A machine-learned model estimated all of the following values to approximate the stated functional; they are not calculations or measurements. Some random noise has been added.

Next is W(110) on niobium monoxide-structured NbO(110) with 12.0 atoms of Cl per square nanometre trapped beneath the film (remark: not checked against measurements), where ML-estimated r²SCAN puts the relaxed work of separation at 1.5 J m⁻².
For reference, the ML-estimated HSE06 complex binding energy (positive means attraction) for neutral pair from neutral constituents for Cl on O's site next to Se on O's site in rutile SnO2 (P42/mnm) is about 0.03 eV.
For the dopant segregation energy (positive if the dopant prefers the semiconductor interior to every interface site) for the Sb-on-Si substitution at an interface site in the amorphous ScTaO4/Si(100) stack (remark: an idealized interface; a learned potential made the glass), the ML-estimated r²SCAN value is -0.15 eV.
Checked the ML-estimated r²SCAN interfacial segregation energy for a single Na interstitial in the interfacial region of amorphous ScTaO4/SiGe(100) (remark: an idealized interface; a learned potential made the glass) and got about -3.0 eV.
We consider Ag(001) in contact with Sr-terminated orthorhombic perovskite-structured SrHfO3(010) across an interface containing Cl at 7.5 atoms per nm² (remark: this method failed a lab check: a work of adhesion's change between two substrates), for which the ML-estimated r2SCAN+rVV10 relaxed separation work (lower of the values for leaving the impurity on the film or on the substrate) is 1.1 J m⁻².
In the ML-estimated r²SCAN description of C at an interstitial site at the interface of Yb on Si(110) (remark: an idealized interface), the bulk-to-interface transfer energy (dopant energy at the best interface site minus that in the semiconductor) is -1.9 eV.
Within the ML-estimated r²SCAN approximation, the segregation energy (best interface site versus semiconductor bulk, negative values favour pile-up) for Lu5Si3 (relaxed from COD 7222809) on Si(100) with one Zn atom in place of a host Si atom at the interface (remark: an idealized interface) takes the value -2.2 eV.
For the V(110)/bixbyite-structured Y2O3(110) interface with Si impurities at 1.1e15 cm⁻² (remark: not checked against measurements), the work of separation after relaxation at the ML-estimated r²SCAN level of theory is about 1.08 J m⁻².
According to ML-estimated r²SCAN, the interface segregation energy (referenced to the dopant inside the semiconductor, negative if the best interface site attracts it) for interstitial Ag at the interface between Y3Si5 and SiGe(100) (remark: an idealized interface) equals -2.53 eV.
The binding energy (positive if they attract) (between neutral defects) that ML-estimated HSE06 assigns to a vacancy of Sn next to Au on Sn's site in alpha-SnO (P4/nmm) is -0.05 eV.
In the case of AgMg(110) on ZrO2(111) (baddeleyite type) with S at a coverage of 1/4 ML trapped beneath the film (remark: not checked against measurements), the work of separation (relaxed, with the impurity staying on whichever surface gives the lower energy) from ML-estimated r²SCAN is 0.73 J m⁻².
If you need the relaxed separation work for an interface holding Al at 1/3 monolayer coverage between Ni(001) and Mg-terminated cubic perovskite-structured KMgF3(001) (remark: this method failed a lab check: a work of adhesion's change between two substrates), ML-estimated r2SCAN+rVV10 gives 0.89 J m⁻².
If ML-estimated HSE06 is used for H on N's site next to interstitial Li in beta-Si3N4 (P63/m), the resulting E_bind for neutral defects (energy released on pairing) is 2.33 eV.
For Ta at an interstitial site attached to a dopant-vacancy complex of composition GaV in diamond cubic Si (Fd-3m), the trapping energy (energy released when the neutral cluster binds one more neutral interstitial) expected from ML-estimated HSE06 is about 3.2 eV.
We report the ML-estimated r2SCAN+rVV10 work of separation for Y(0001) bonded to ZrO2(001) (tetragonal zirconia type) with H at an areal density of 10.6 nm^-2 in between (remark: this method failed a lab check: a work of adhesion's change between two substrates) as about 2.1 J m⁻².
For the Pt(111)/andalusite-structured Al2SiO5(001) interface after the addition of S at a dose of 4.1e14 cm^-2 (remark: this method failed a lab check: a work of adhesion's change between two substrates), the relaxed separation work expected from ML-estimated r2SCAN+rVV10 is 0.6 J m⁻².
Question: For the arsenic-boron pair (As_S–B_i) in 2H-WS2, what is the association energy for neutral defects (energy cost of separating the pair) in ML-estimated HSE06? Answer: 2.3 eV.
Density functional theory with ML-estimated HSE06 puts the E_bind for neutral defects (energy released on pairing) for a complex of Si incorporated on the Zn sublattice and an Au interstitial defect in ZnO (zinc oxide) at about 0.8 eV.
